Properties predicted by machine learning for materials that may not exist:

C7 Cd7 N16 Sr3 [P212121] by ML-r²SCAN+rVV10 → atomic volume 14.4 Å3/atom